Learned estimates of DFT results for possibly hypothetical materials (not first-principles results).

Task: estimate the ML-r²SCAN result for NaAc₂NbO₆ (P2₁/c, No. 14).
Answer: r2SCAN electronic dielectric constant 4.31

Task: estimate the ML-r²SCAN result for zinc diphosphate (P2₁/c, No. 14).
Answer: r2SCAN electronic dielectric constant 2.96

Task: estimate the ML-HSE result for HfV₂MoO₆ (R3, No. 146).
Answer: electronic contribution to the dielectric constant 5.94

Task: estimate the ML-r²SCAN result for KHI₂ (Pmma, No. 51).
Answer: electronic contribution to the dielectric constant 3.00

Task: estimate the ML-HSE result for Cs₄MnNb₂V₂S₁₂ (Pnc2, No. 30).
Answer: electronic contribution to the dielectric constant 5.15

Task: estimate the ML-r²SCAN result for Be₂Sn₂AsP₃ (C2, No. 5).
Answer: r2SCAN electronic dielectric constant 10.2

Task: estimate the ML-r²SCAN result for sodium bromide (P6₃mc, No. 186).
Answer: electronic contribution to the dielectric constant 2.40

Q: What does ML-r²SCAN give for C₆H₁₀N₈S₂ (C2/c, No. 15)?
A: The electronic contribution to the dielectric constant is 3.02.

Q: What does ML-HSE give for Ti₂O₉ (P1̄, No. 2)?
A: The electronic contribution to the dielectric constant is 3.36.

Q: What does ML-r²SCAN give for ScLaSe₃ (Pnma, No. 62)?
A: The electronic contribution to the dielectric constant is 8.7.

Task: estimate the ML-r²SCAN result for Ni₂Te₃PtPbO₁₀ (P3̄1c, No. 163).
Answer: electronic contribution to the dielectric constant 5.11

Q: What does ML-HSE give for CuScZrS₄ (Imma, No. 74)?
A: The electronic contribution to the dielectric constant is 8.4.

Task: estimate the ML-HSE result for GaHf2TaO8 (Imm2).
Answer: electronic contribution to the dielectric constant 4.37

Q: What does ML-HSE give for LiTcO4·3H2O (P63mc)?
A: The electronic contribution to the dielectric constant is 2.62.

Q: What does ML-HSE give for Cu2WAu2O5 (I4)?
A: The electronic contribution to the dielectric constant is 6.76.

Task: estimate the ML-r2SCAN and r2SCAN+rVV10 result for Rb₄Ni₃Pd₃Se₈ (Fmmm, No. 69).
Answer: electronic contribution to the dielectric constant 7.29

Q: What does ML-r2SCAN+U and HSE06 give for BaFe₃O₅ (I422, No. 97)?
A: The electronic contribution to the dielectric constant is 4.76.

Task: estimate the ML-r²SCAN result for Sr₈La₇NdAs₈Se₈ (C2, No. 5).
Answer: r2SCAN electronic dielectric constant 8.1

Q: What does ML-r²SCAN give for Ba4Ga6O12S (I-43m)?
A: The electronic contribution to the dielectric constant is 3.17.

Q: What does ML-HSE give for LiAsSeS (Cc, No. 9)?
A: The electronic contribution to the dielectric constant is 8.2.

Task: estimate the ML-r²SCAN result for ScCu₃S₃ (P2₁2₁2₁, No. 19).
Answer: r2SCAN electronic dielectric constant 10.0

Task: estimate the ML-r²SCAN result for CsRbNa₂Dy₄O₈ (P1̄, No. 2).
Answer: r2SCAN electronic dielectric constant 3.48

Task: estimate the ML-r2SCANh result for Na₃SrMgTaO₆ (C2/m, No. 12).
Answer: electronic contribution to the dielectric constant 3.16

Q: What does ML-r²SCAN give for Mg5Sb2O2 (P4/mmm)?
A: The electronic contribution to the dielectric constant is 8.9.